crystal & symmetry & functional & elastic tensor component C$_{12}$ [GPa] \\
\hline
Ca$_6$Rh$_2$CuAg & R3 & ML-DFT (r2SCAN) & 28 \\
Cu$_2$TiS$_4$ & C2/m & ML-DFT (r2SCAN) & 41 \\
BaScAlSiSn$_5$Pt$_2$ & P4/nmm & ML-DFT (r2SCAN) & 55 \\
LaCrAsO & P4/nmm & ML-DFT (r2SCAN) & 54 \\